Surrogate-model predictions

- Ibam Ba2ZnAs2(010) on Pnma BiF3(100): estimated r2SCAN+rVV10 ideal work of separation 1.15 J m-2
- Pm-3n Mo3Ge(100) on I4/mcm Fe2B(101): estimated r2SCAN+rVV10 ideal work of separation 3.91 J m-2
- cubic VN(100) on trigonal CaZn2P2(0001): estimated r2SCAN+rVV10 (remark: this method failed a lab check: work of separation) ideal work of separation 0.93 J m-2
- rutile RuO2(100) on cubic Gd2O3(110): estimated r2SCAN+rVV10 (remark: this method failed a lab check: work of separation) ideal work of separation 2.08 J m-2
- tetragonal Hf2Si(101) on cubic VH2(111): estimated r2SCAN+rVV10 ideal work of separation 2.72 J m-2
- P63/mcm Ti5Si3(10-10) on Fm-3m Cs2SnCl6(110): estimated r2SCAN+rVV10 (remark: this method failed a lab check: work of separation) ideal work of separation 1.84 J m-2
- TiSi2(010) (Cmcm) on cubic YMg(110): estimated r2SCAN+rVV10 ideal work of separation 2.85 J m-2
- tetragonal TiAl(110) on MAX-phase Zr2InN(0001): estimated r2SCAN+rVV10 ideal work of separation 3.77 J m-2
- bcc Nb(110) on trigonal Co2AlSi2(01-11): estimated r2SCAN+rVV10 ideal work of separation 3.83 J m-2
- F-43m ZnS(110) on C2/c Y2MoO6(010): estimated r2SCAN+rVV10 ideal work of separation 0.96 J m-2
- rutile RuO2(100) on rhombohedral Ba2PCl(01-12): estimated r2SCAN+rVV10 (remark: this method failed a lab check: work of separation) ideal work of separation 1.04 J m-2
- P21/m TaSe3(10-1) on Fm-3m YH2(111): estimated r2SCAN+rVV10 ideal work of separation 1.53 J m-2
- trigonal Nd2O2Se(01-11) on orthorhombic LiC(101): estimated r2SCAN+rVV10 ideal work of separation 0.94 J m-2
- orthorhombic Cu2GeTe3(010) on tetragonal Ag2BaGeS4(110): estimated r2SCAN+rVV10 (remark: this method failed a lab check: work of separation) ideal work of separation 0.61 J m-2
- InSe(0001) (P63/mmc) on rhombohedral CdCl2(0001): estimated r2SCAN+rVV10 ideal work of separation 0.23 J m-2
- fcc Ag(100) on B2 VTc(110): estimated r2SCAN+rVV10 ideal work of separation 3.04 J m-2
- tetragonal Ta2Se(001) on SiO2(001) (P41212): estimated r2SCAN+rVV10 (remark: this method failed a lab check: work of separation) ideal work of separation 0.87 J m-2
- C15 NdPt2(110) on cubic TiIr3(110): estimated r2SCAN+rVV10 ideal work of separation 4.53 J m-2
- rock-salt NdTe(100) on monoclinic TiO(20-1): estimated r2SCAN+rVV10 ideal work of separation 1.29 J m-2
- I4/mmm CaO2(001) on P63/mmc WS2(0001): estimated r2SCAN+rVV10 ideal work of separation 0.36 J m-2
- cubic SrF2(111) on rock-salt KI(110): estimated r2SCAN+rVV10 ideal work of separation 0.25 J m-2
- tetragonal SrNb4O6(001) on tetragonal TaMoN(001): estimated r2SCAN+rVV10 ideal work of separation 2.54 J m-2
- C15 ZrW2(110) on α-Ti3SiC2(0001): estimated r2SCAN+rVV10 ideal work of separation 5.47 J m-2
- Pbcn W2C(111) on P42/mnm MgH2(110): estimated r2SCAN+rVV10 (remark: this method failed a lab check: work of separation) ideal work of separation 2.54 J m-2